Estimated by a model fitted to DFT

Formula	Functional	Remark	Work of separation [J/m^2]
Immm Rb2PtS2(011) on Cmcm BaZnOS(110)	ML-predicted r²SCAN+rVV10	-	0.79
Sn (100)/HfSi2 (101) interface	ML-predicted r²SCAN+rVV10	this method has passed no lab check, and failed one on pairs that react	1.53
F-43m CdS (110)/I4/mmm SnF4 (001)	ML-predicted r²SCAN+rVV10	-	0.25
P63/mmc Er (10-10)/Ia-3 Dy2O3 (110)	ML-predicted r²SCAN+rVV10	this method failed a lab check: work of separation	2.41
P63/mmc AuSn(10-10) on P4/mmm SrNb4O6(001)	ML-predicted r²SCAN+rVV10	-	1.07
P21/m PbTi3O7(001) on Fm-3m Cs2ZrCl6(111)	ML-predicted r²SCAN+rVV10	-	0.46
Fm-3m Co2MnSi (110)/Fm-3m Ca (110)	ML-predicted r²SCAN+rVV10	-	2.27
P42/mnm MoO2 (101)/P21/m HfSe3 (001)	ML-predicted r²SCAN+rVV10	this method failed a lab check: work of separation	0.79
Pm-3m TbHg (110)/Pm-3m YbHg (111)	ML-predicted r²SCAN+rVV10	-	1.88
Pbam Y4C5 (100)/Pm-3m CoGa (110)	ML-predicted r²SCAN+rVV10	-	1.69
R-3m Pt2Te3 (0001)/P4/mmm TaRu (101)	ML-predicted r²SCAN+rVV10	-	1.9
Fm-3m SrS (100)/P3121 BaZnO2 (01-12)	ML-predicted r²SCAN+rVV10	-	0.97
Fd-3m LaPt2 (100)/Fm-3m Rh (110)	ML-predicted r²SCAN+rVV10	-	3.81
Pm-3n Mo3Ge(110) on F-43m SiGe(110)	ML-predicted r²SCAN+rVV10	this method failed a lab check: work of separation	4.02
P63/m Nb3S4 (11-20)/Pnma PdGe (101)	ML-predicted r²SCAN+rVV10	-	1.4
Pb (001)/LaAlO3 (10−14) interface	ML-predicted r²SCAN+rVV10	this method failed a lab check: a work of adhesion's change between two substrates	0.49
Fd-3m MgCu2(110) on Fm-3m Co(110)	ML-predicted r²SCAN+rVV10	-	3.78
I41/amd Sn (100)/Pnnm PtGe2 (110)	ML-predicted r²SCAN+rVV10	-	1.08
P63/mmc Co (0001)/Cmcm SrSn (010)	ML-predicted r²SCAN+rVV10	-	1.59
Pnma LaFeO3(100) on Fm-3m MgSe(100)	ML-predicted r²SCAN+rVV10	-	1.06
I4/mcm Zr2Si (101)/P6/mmm NbAu2 (11-20)	ML-predicted r²SCAN+rVV10	-	3.45
Pbcm TlF (100)/Pnma LaBO3 (100)	ML-predicted r²SCAN+rVV10	-	0.38
P4/mcc TaTe4 (110)/Pm-3n V3Ge (110)	ML-predicted r²SCAN+rVV10	-	3.55
I4/mcm TiSb2 (110)/Fm-3m Ag (100)	ML-predicted r²SCAN+rVV10	-	1.71
RuAl (110)/Ti2N (110) interface	ML-predicted r²SCAN+rVV10	this method has passed no lab check, and failed one on pairs that react	3.63
Pm-3m TlCl (100)/Pnma GeS (001)	ML-predicted r²SCAN+rVV10	-	0.24
I4/m Nb5Te4(110) on Immm RbO(011)	ML-predicted r²SCAN+rVV10	this method failed a lab check: work of separation	0.27
Fm-3m Pt (110)/P-3m1 La2O2S (0001)	ML-predicted r²SCAN+rVV10	this method failed a lab check: work of separation	1.65
Fd-3m Fe3O4 (110)/P-6m2 NbN (10-10)	ML-predicted r²SCAN+rVV10	-	1.88
I4/m Ba2CaWO6 (112)/Pm-3m Ca3PN (110)	ML-predicted r²SCAN+rVV10	-	1
Fm-3m CaF2 (111)/I4/mmm Dy2O2Te (101)	ML-predicted r²SCAN+rVV10	-	0.68
Pm-3m LaCd(100) on Fm-3m RbF(100)	ML-predicted r²SCAN+rVV10	this method failed a lab check: work of separation	0.75